- Mn4ZnGaC2 in No. 187: ML-r²SCAN energy of formation -0.09 eV/atom
- TiZn3 on β-Ga2O3(100): ML-r2SCAN with HSE06 band edges (remark: this method failed a lab check) electron barrier 0.17 eV
- AlAs0.375Sb0.625/In0.375Al0.625P on InP(110): ML-HSE06 + SOC (remark: this method failed a lab check) electron barrier from the first layer into the second -0.23 eV
- Y2ZnSnGe in No. 59, (1 0 1) face: ML-r²SCAN work function 3.69 eV
- Hf31Ir3Rh3N24 in No. 143, (10-10) face: ML-r²SCAN surface energy 2.09 J/m2
- SrTiF6 in No. 132, Zr_Ti: ML-r2SCAN with HSE06 band edges (remark: further charges may be stable) transition level above valence band (0/-1) 7.01 eV
- SrTiF5 in No. 14: ML-HSE06 predicted band gap 3.37 eV
- Cs6TiW2O11 in No. 1: ML-r²SCAN energy of formation -2.42 eV/atom
- YPd3 contact to F-terminated diamond(100): ML-r2SCAN with HSE06 band edges (remark: this method failed a lab check) electron barrier 0.65 eV
- CaEu4O5 in No. 87: ML-r²SCAN shear modulus 67 GPa
- LiFeLa2O7 in Cc: ML-HSE06 predicted band gap 1.82 eV
- RbHoS2(10-14)/ScAuSn(110) stack: ML-r2SCAN+rVV10 (remark: this method failed a lab check) work of separation 0.87 J/m²
- amorphous Al80La20 oxynitride with 47% N: ML-r2SCAN with HSE06's shift (remark: a learned potential made the glass; this method failed a lab check) predicted Tauc gap 4.19 eV
- C16H13NO6W in No. 2, (0 1 1) face: ML-r2SCAN+rVV10 surface energy 0.12 J/m2
- Cs2Bi4RuAu in No. 7: ML-r²SCAN bulk modulus 21.5 GPa
- amorphous SiO2/HfO2 gate stack with 10.9×10¹⁴ cations/cm² in its TmO_x dipole layer: ML-r²SCAN (remark: a learned potential made the glass; this method failed a lab check; the HfO2 is largely crystalline) threshold shift -0.244 V